According to ML-r2SCAN, a (001) slab of Sb4SiTe7 (P21/m) (from the bulk band edges) has a valence band maximum below the vacuum level of 4.62 eV. According to ML-r2SCAN+rVV10, KNa2Np3Te6 (Fdd2) has a hole effective mass of 1.35 m₀. According to ML-r2SCAN, a (10-11) slab of Tl3LaS3 (R-3) has a valence band maximum below the vacuum level of 4.66 eV. At the ML-r2SCAN+rVV10 level, SrSn2Br6·5H2O (C2/c) shows a heat of formation of -1.19 eV atom⁻¹. According to ML-r2SCAN+rVV10, KAcS2 (R-3m) has a hole effective mass of 1.86 m₀. According to ML-PBEsol, CaMnIr3Rh4 (I4/mmm) has a resistivity ρ at 300 K of 37.2 μΩ·cm. At the ML-r2SCAN+rVV10 level, ZnIn2SnAs4 (I-42m) shows a bulk modulus B0 of 62 GPa. According to ML-r2SCAN on a learned potential's paths, Nb vacancy diffusion in Ni2NbO5 (P1) (ion charge: 1, path: the easiest) has an activation energy for migration of 2.46 eV. At the ML-r2SCAN level, BeW6O12 (P1) shows a shear modulus μ of 85 GPa. According to ML-HSE06, Mg7Fe2O10 (C2) has an estimated energy band gap of 3.58 eV. According to ML-r2SCAN, CrNi6Zn2 (Fmmm) has a plasma frequency of 3.09 eV. At the ML-PBE0 level, Ga3IO8 (Cmmm) shows an estimated energy band gap of 2.97 eV. According to ML-r2SCAN+rVV10, Ta2C(10-10) grown on ZrGe2(001) (remark: this method failed a lab check) has an ideal work of separation of 3.83 J m-2. According to ML-r2SCAN, ZrMnO4 (Cm) (at 300 K) has an isotope-pure lattice thermal conductivity (LTC) of 11.3 W/m-K. At the ML-r2SCAN with hybrid band edges level, the InGaAs2/amorphous Al2Si2O7 interface (remark: a learned potential made the glass; this method failed a lab check) shows a conduction band discontinuity (Al2Si2O7 relative to InGaAs2) of 4.16 eV. According to ML-r2SCAN+rVV10 with HSE06 band edges, RbTmS2(0001) grown on InP(111)B (remark: 4f levels left out) has a hole barrier from RbTmS2 into InP of -0.83 eV. At the ML-r2SCAN with HSE06's shift level, amorphous magnesium-tellurium (15 at.% Mg and 85 at.% Te) (remark: a learned potential made the glass; this method failed a lab check) shows an estimated Tauc bandgap Eg of 0.72 eV. At the ML model of a dielectric-dependent hybrid+SOC level, a Ba0.5Pb0.5Hf0.75Sn0.25O3/Sr0.5Pb0.5TiO3 heterostructure, (001) orientation, at the in-plane lattice constant of LaGaO3 (remark: this method failed a lab check) shows a hole barrier from Ba0.5Pb0.5Hf0.75Sn0.25O3 into Sr0.5Pb0.5TiO3 of -0.60 eV. At the ML-r2SCAN with hybrid band edges level, the InAs/amorphous TiZrO4 interface (remark: a learned potential made the glass; this method failed a lab check) shows a conduction band discontinuity (TiZrO4 relative to InAs) of 2.28 eV. At the ML-r2SCAN+rVV10 level, CaY2MnS5 (Pa-3) (remark: without LO-TO splitting) shows a highest optical phonon frequency at Γ of 350 cm^-1. At the ML-r2SCAN+rVV10 level, 2L-TaRhS4 (remark: this method failed a lab check) shows a W_sep of 0.332 J m-2. At the ML-r2SCAN+rVV10 level, P-6m2 ZrTe(10-11) on P63/mmc MoTe2(0001) (remark: this method failed a lab check) shows an ideal work of separation of 1.00 J m-2. At the ML-HSE06 level, a-Ge-Ti-La-O (cation ratio Ge:Ti:La = 72:21:7) (remark: a learned potential made the glass) shows an estimated E_gap (incl. tail states) of 4.68 eV. At the ML-HSE06+SOC level, an AlGaSb (Al fraction 0.375)/GaSb heterostructure, (110) orientation, at the in-plane lattice constant of InAs (remark: this method failed a lab check) shows an electron barrier from Al0.375Ga0.625Sb into GaSb of -0.24 eV.